Machine-learning estimates, not calculations

- bixbyite In2O3, As_O-Sn_In complex: ML-predicted HSE06 (remark: shallow levels aren't counted) transition level for +6/+4 relative to the VBM 0.93 eV